Predictions of a model fitted to DFT for materials that may not exist.

| crystal | symmetry | system | theory | remark | result |
|---|---|---|---|---|---|
| LiMgCdGaO4 | Pc, monoclinic | - | ML-r²SCAN | - | mean electron mass 0.4 m_e |
| cesium cadmium chloride CsCdCl3 | Pm-3m, cubic | - | ML-DD-RSH-CAM with spin-orbit coupling | - | estimated band gap 4.9 eV |
| magnesium germanide Mg2Ge | Pnma, orthorhombic | - | ML-r²SCAN | - | mean linear thermal expansion at 300 K 19 ppm/K |
| GaAs0.3125Sb0.6875/MgS0.25Se0.75 on InP(110) | - | - | ML-HSE06 + spin-orbit coupling | this method failed a lab check | electron barrier from the first layer into the second 0.3 eV |
| amorphous Si-Zr-O-N (cation ratio Si:Zr = 92:8, N/(N+O) = 0.74) | - | - | ML-r²SCAN | a learned potential made the glass | static dielectric constant 9 |
| lanthanum niobium oxide LaNbO4 | Pnna, orthorhombic | - | ML-PBEsol | - | bulk modulus 119 GPa |
| lanthanum gallium oxide LaGaO3 | P6_3cm, hexagonal | - | ML-r²SCAN | - | electronic permittivity 4.0 |
| RbAcSiO4 | P2_1/m, monoclinic | 300 K | ML-r²SCAN | - | isotopically pure lattice thermal conductivity 1.5 W/(m K) |